ML-r2SCAN gives neutral Va_Sr in SrZn₃Al₂ [Cmmm] (strontium chemical potential at its upper limit) a defect formation energy of 2.67 eV.